Estimates, from a fitted model

Columns: ML-estimated enthalpy of formation from the elements [eV/at.]; ML-estimated bulk modulus [GPa]; ML-estimated thermal conductivity [W/(m K)]
B₂Rb₄O₃ -1.68 25.4 1.4
Na₂GeS₃ -1.02 26.8 1.6
Sm₃TaO₇ -3.67 143 1.2
Cs₃CuPdCl₉ -1.43 13.9 0.67
MgC₂Se₂O₆F₆ -1.70 17.5 1.6
CaO2 -2.26 109 5.5
Al₄Ge₃ -0.08 72 4.7
Rb2TiF6 -3.44 24.2 1.6